{"compound": "Sb(0001) on CaF2(111) (fluorite structure)", "method": "ML-r²SCAN+rVV10 with HSE06 band edges", "electron barrier height [eV]": 4.3}
{"compound": "Cu(111) bonded to BaF2(111)", "method": "ML-r²SCAN+rVV10 with HSE06 band edges", "electron barrier height [eV]": 3.6}
{"compound": "Re(0001) bonded to SrO-terminated SrTiO3(001)", "method": "ML-r²SCAN+rVV10 with HSE06 band edges", "electron barrier height [eV]": 0.6}
{"compound": "CuZn(110) bonded to MgSiN2(010)", "method": "ML-r²SCAN+rVV10 with HSE06 band edges", "electron barrier height [eV]": 3.0}
{"compound": "Ti(0001) bonded to ZnF2(110)", "method": "ML-r²SCAN+rVV10 with HSE06 band edges", "electron barrier height [eV]": 1.1}
{"compound": "Au(001) bonded to ThO2(111)", "method": "ML-r²SCAN+rVV10 with HSE06 band edges", "electron barrier height [eV]": 3.2}
{"compound": "Fe(110) bonded to NaTaO3(001)", "method": "ML-r²SCAN+rVV10 with HSE06 band edges", "electron barrier height [eV]": 0.2}
{"compound": "Rh(001) bonded to Ca-terminated CaSnO3(010)", "method": "ML-r²SCAN+rVV10 with HSE06 band edges", "electron barrier height [eV]": 0.9}
{"compound": "Fe(110) bonded to KBr(001)", "method": "ML-r²SCAN+rVV10 with HSE06 band edges", "electron barrier height [eV]": 1.9}
{"compound": "Pd(111) bonded to BaWO4(001)", "method": "ML-r²SCAN+rVV10 with HSE06 band edges", "electron barrier height [eV]": 2.7}
{"compound": "Pd(001) bonded to Ca-terminated CaSnO3(010)", "method": "ML-r²SCAN+rVV10 with HSE06 band edges", "electron barrier height [eV]": 1.2}
{"compound": "Tl(0001) bonded to corundum-type Al2O3(11−20)", "method": "ML-r²SCAN+rVV10 with HSE06 band edges", "electron barrier height [eV]": 2.5}
{"compound": "Sn(100) bonded to BaO(001)", "method": "ML-r²SCAN+rVV10 with HSE06 band edges", "electron barrier height [eV]": 1.0}
{"compound": "Sb(0001) on YF3(111) (β-YF3 structure)", "method": "ML-r²SCAN+rVV10 with HSE06 band edges", "electron barrier height [eV]": 4.5}
{"compound": "Pb(111) bonded to Y2Si2O7(111)", "method": "ML-r²SCAN+rVV10 with HSE06 band edges", "electron barrier height [eV]": 2.5}
{"compound": "Cu(001) bonded to Sc2O3(110)", "method": "ML-r²SCAN+rVV10 with HSE06 band edges", "electron barrier height [eV]": 2.2}
{"compound": "Pt3Sn(111) bonded to CaO(001)", "method": "ML-r²SCAN+rVV10 with HSE06 band edges", "electron barrier height [eV]": 3.0}
{"compound": "Ga(010) bonded to LaScO3(100)", "method": "ML-r²SCAN+rVV10 with HSE06 band edges", "electron barrier height [eV]": 2.1}
{"compound": "Pd(111) bonded to brookite-type TiO2(110)", "method": "ML-r²SCAN+rVV10 with HSE06 band edges", "electron barrier height [eV]": 0.7}
{"compound": "Pt(111) bonded to BaO-terminated BaZrO3(001)", "method": "ML-r²SCAN+rVV10 with HSE06 band edges", "electron barrier height [eV]": 2.6}
{"compound": "K(110) on LaAlO3(10−14) (rhombohedral perovskite structure)", "method": "ML-r²SCAN+rVV10 with HSE06 band edges", "electron barrier height [eV]": 0.5}
{"compound": "Hf(0001) bonded to BaO(001)", "method": "ML-r²SCAN+rVV10 with HSE06 band edges", "electron barrier height [eV]": -0.1}
{"compound": "TiAl(101) on BeO(11−20) (wurtzite structure)", "method": "ML-r²SCAN+rVV10 with HSE06 band edges", "electron barrier height [eV]": 4.7}
{"compound": "In(101) bonded to YVO4(110)", "method": "ML-r²SCAN+rVV10 with HSE06 band edges", "electron barrier height [eV]": 0.2}
{"compound": "Ta(110) bonded to YVO4(100)", "method": "ML-r²SCAN+rVV10 with HSE06 band edges", "electron barrier height [eV]": 0.4}
{"compound": "Ag(111) on PbF2(110) (fluorite structure)", "method": "ML-r²SCAN+rVV10 with HSE06 band edges", "electron barrier height [eV]": 2.5}
{"compound": "Ir(111) bonded to MgF2(110)", "method": "ML-r²SCAN+rVV10 with HSE06 band edges", "electron barrier height [eV]": 3.6}
{"compound": "Sb(0001) bonded to ZnGa2O4(001)", "method": "ML-r²SCAN+rVV10 with HSE06 band edges", "electron barrier height [eV]": 1.3}
{"compound": "CuZn(110) bonded to LaAlO3(10−10)", "method": "ML-r²SCAN+rVV10 with HSE06 band edges", "electron barrier height [eV]": 1.9}
{"compound": "Cu(111) bonded to SrMoO4(001)", "method": "ML-r²SCAN+rVV10 with HSE06 band edges", "electron barrier height [eV]": 0.9}
{"compound": "Os(0001) bonded to CaTiO3(100)", "method": "ML-r²SCAN+rVV10 with HSE06 band edges", "electron barrier height [eV]": 0.3}
{"compound": "RuAl(110) bonded to LiGaO2(010)", "method": "ML-r²SCAN+rVV10 with HSE06 band edges", "electron barrier height [eV]": 1.4}